Predictions of a model fitted to DFT for materials that may not exist (not simulated directly)

Calculations on Ag1 Se4 Ta2 (Pmc2$_1$) with ML-r2SCAN meta-GGA yield a predicted bandgap energy of 0.00 eV.